Output of a DFT surrogate for real and hypothetical materials:

| Crystal | Space group | Functional | Resistivity at 300 K [μΩ cm] |
|---|---|---|---|
| Y-In-Co-Cu compound Y2In3Co2Cu10 | I4mm, tetragonal | ML-PBEsol | 25.6 |
| Li-Pt compound LiPt4 | I-43m, cubic | ML-PBEsol | 18.6 |
| YAl2 | I4/mmm | ML-r2SCAN | 17.0 |
| Y9TiSi3C3 | P-3c1 | ML-r2SCAN | 153 |
| lanthanum magnesium silicide La2MgSi2 | P4/mbm, tetragonal | ML-r2SCAN | 62 |
| Th2ScB4N | R-3m, rhombohedral | ML-r2SCAN | 25.5 |
| NbCrMnGaC2 | P-6m2, hexagonal | ML-r2SCAN | 62 |
| indium tin nitride In2SnN2 | P6_3/mmc, hexagonal | ML-r2SCAN | 30.7 |
| Sc5SnSe4 | I4/m | ML-r2SCAN | 34.3 |
| CaGa16As2Rh5 | I4/mmm, tetragonal | ML-r2SCAN | 56 |
| Dy-Cr-Zn-Al compound DyCrZnAl2 | C2, monoclinic | ML-r2SCAN | 54 |
| La2Y14U2AlIr7 | Pm, monoclinic | ML-r2SCAN | 212 |
| Ta-Hf compound Ta3Hf | Fm-3m, cubic | ML-r2SCAN | 21.3 |
| Co-Al compound Co13Al11 | P4/mmm, tetragonal | ML-PBEsol | 8.8 |
| La5In2Ni6 | C2/m | ML-r2SCAN | 121 |
| Ce-Ti-Zn-Mo compound CeTiZn6Mo | P1, triclinic | ML-r2SCAN | 84 |